Calculated results with some random noise added

[approximate HSE06] α-Al2O3, germanium replacing an aluminum atom beside carbon at an aluminum site (remark: C_Al–Ge_Al(-3) has rearranged away from the named sites; the host may rearrange around C_Al–Ge_Al(-3); C_Al–Ge_Al(-4) can rearrange into a lower defect; C_Al–Ge_Al(-4) has rearranged away from the named sites; the host may rearrange around C_Al–Ge_Al(-4); C_Al–Ge_Al(-4) may not be converged): ε(-3/-4) − E_V = 5.85 eV